## Rh2MnMg (I4/mmm)
ML-PBEsol results
resistivity at 300 K: 25.9 μΩ cm

## SrIrGa2 (Cmcm)
ML-r2SCAN results
resistivity at 300 K: 28.8 μΩ cm

## SmTh3N4 (Pm-3m)
ML-r2SCAN results
resistivity at 300 K: 16.2 μΩ cm

## Fe3SiBi8Te2 (Cm)
ML-r2SCAN results
resistivity at 300 K: 124 μΩ cm

## Tb3Th3Ga8Pd9 (Cm)
ML-r2SCAN results
resistivity at 300 K: 65 μΩ cm

## Fe6GaSi (P4/mmm)
ML-PBEsol results
resistivity at 300 K: 22.5 μΩ cm

## HfGe7Bi5P3 (P31m)
ML-r2SCAN results
resistivity at 300 K: 62 μΩ cm

## cobalt monogermanide (Pnma)
ML-r2SCAN results
resistivity at 300 K: 23.3 μΩ cm

## Mg21Nb14VSn8 (C2/c)
ML-PBEsol results
resistivity at 300 K: 107 μΩ cm

## CaNi2 (Fd-3m)
ML-r2SCAN results
resistivity at 300 K: 18.5 μΩ cm

## IrV5Te12 (Cm)
ML-PBEsol results
resistivity at 300 K: 173 μΩ cm

## Pd3Ir4Ta4 (I-43m)
ML-PBEsol with spin–orbit coupling results
resistivity at 300 K: 107 μΩ cm